{"compound": "gallium aluminum antimonide GaAlSb₂", "space_group": "P4̄m2, #115", "system": "oxygen at the antimony position (OSb), at the allowed chemical potentials that minimize its formation energy", "method": "ML-r2SCAN+rVV10 with HSE06 band edges", "remark": "further charges may be stable", "defect formation energy ΔHD,q (q = -1, EF = EV) [eV]": 3.84}